Machine-learning estimates, not calculations

crystal, theory, remark, result
Ni(001) on Y2O3(110) (bixbyite structure), ML-r2SCAN+rVV10, this method failed a lab check: a work of adhesion's change between two substrates, ideal work of separation (W_sep) 1.66 J/m2
Cmcm YSi(111) on Pm-3m ZrRh3(100), ML-r2SCAN+rVV10, -, separation work 4.17 J/m2
Pm-3n V3Sb(111) on Cmcm HfTe5(010), ML-r2SCAN+rVV10, -, separation work 1.89 J/m2
Ru(0001) bonded to PtSi(111), ML-r2SCAN+rVV10, "this method has passed no lab check, and failed one on pairs that react", ideal work of separation (W_sep) 3.81 J/m2